These calculated values have been blurred a little, so none is exact

approximate hybrid DFT (HSE06) run on monoclinic gallium sesquioxide, nitrogen dopant on an oxygen site neighboring a magnesium dopant on a gallium site finished: binding energy (positive if they attract) (Mg_Ga(-1) + N_O(+4) → Mg_Ga–N_O(+3)) = 1.86 eV
approximate hybrid DFT (HSE06) run on baddeleyite-type hafnium(IV) oxide, oxygen vacancy neighboring a strontium dopant on a hafnium site (remark: the host may rearrange around Sr_Hf–v_O(+2); a lower state of Sr_Hf–v_O(+2) may be missing; the host may rearrange around Sr_Hf(0)) finished: binding energy (positive if they attract) (Sr_Hf(0) + v_O(+2) → Sr_Hf–v_O(+2)) = 1.08 eV
approximate hybrid DFT (HSE06) run on α-aluminum(III) oxide, lanthanum dopant on an aluminum site neighboring a hafnium dopant on an aluminum site finished: binding energy (positive if they attract) (Hf_Al(+1) + La_Al(+1) → Hf_Al–La_Al(+2)) = 0.04 eV
approximate hybrid DFT (HSE06) run on diamond cubic Si [Fd-3m], Se on Si's site next to interstitial H finished: binding energy (positive if they attract) (Fermi level at the valence band's top) = 1.02 eV
approximate hybrid DFT (HSE06) run on wurtzite AlN [P63mc], Li on Al's site next to Sc on Al's site finished: binding energy (positive if they attract) (Li_Al(-2) + Sc_Al(0) → Li_Al–Sc_Al(-2)) = -0.09 eV